Estimates, from a fitted model

# ML-estimated forbidden gap [eV]; ML-estimated thermal conductivity λ [W/(cm K)]; ML-estimated volume per atom [Å³/atom]; ML-estimated Debye characteristic temperature [kelvin]
BiFe2O5Rb | 1.8, 0.026, 14.5, 327
Mg2O7TeTi | 3.7, 0.028, 11.2, 570
MgNb2Se4 | 0.8, 0.032, 21, 294
Zn0.99Cu0.01F2 | 7.6, 0.072, 11.5, 416
K2PtI5.97F0.03 | 1.3, 0.0062, 38, 114
BaCu2SiTe4 | 1.5, 0.009, 29, 197
La2SiO4(GeN2) | 4.4, 0.032, 14.2, 441
Li2Sm2Ti3O10 | 3.5, 0.019, 11.4, 541
SrCa0.9Mg0.1Se2 | 3.7, 0.037, 28, 281
FK3MoO4 [No. 129] | 4.7, 0.014, 18.2, 267
As1.9V0.1Se3 | 1.5, 0.011, 26, 177
HgK2Si3Te8 [No. 19] | 1.5, 0.0054, 34, 138
InKO6Si2 | 5.3, 0.041, 12.9, 505
Ge0.02Te0.06Pb0.94Se0.98 | 0.23, 0.012, 29, 168
Rb0.03Cs0.97Br | 7.1, 0.0079, 40, 145
Al2Si0.96Te0.04O5 | 8.0, 0.08, 10.2, 821
NaC6O2P0.02N1.98H5S | 3.1, 0.021, 11.3, 294
Cd0.43In0.8Sb0.57Te0.2 | 0.35, 0.011, 30, 157
AgAlS4Si | 3.6, 0.009, 21, 292
In0.11Ga0.89CuS2 | 2.3, 0.043, 19.1, 338
AlNaS2 | 4.3, 0.032, 22, 315
DyO6SbSr2 | 4.0, 0.027, 14.1, 456
As4La3LuO16 | 5.5, 0.039, 13.3, 418
In0.08Fe3.92Ta2O9 | 2.2, 0.028, 11.2, 407